amorphous Al₀.₆₂P₀.₁₉Si₀.₁₁Nb₀.₀₈O₁.₈₂₅; ML-r2SCAN with HSE06's shift (remark: a learned potential made the glass; this method failed a lab check); predicted Tauc gap 4.72 eV
GaAlSbAs (R3m), interstitial O; an ML model of the study of a defect (r2SCAN, against HSE06's band edges) (remark: further charges may be stable); defect's formation energy in mid-gap, under the growth that favours it 2.97 eV
AlGaSb₂(001) contacted by Co₂Si; ML-r2SCAN; interface energy 1.31 J/m²
LiCuZnSnS4 (Pc), (010) surface; an ML model of the study of adsorption in HSE06 (starting from r2SCAN's structures); adsorption energy of CO by HSE06 -0.52 eV
junction between Ca₀.₅Pb₀.₅HfO₃ and LaScO₃, pseudomorphic on KNbO₃(001); an ML model of a dielectric-dependent hybrid + spin-orbit coupling (remark: this method failed a lab check); hole barrier from the first layer into the second 1.04 eV
La₆In₅Bi (Immm), (130) slab; ML-r2SCAN; work function 3.17 eV
Cr(110) on HfSiO₄(100); ML-r2SCAN+rVV10 with HSE06 band edges; electron barrier 2.50 eV
PdCu₂Ag (I4/mmm); ML-r2SCAN; energy of formation -0.04 eV/atom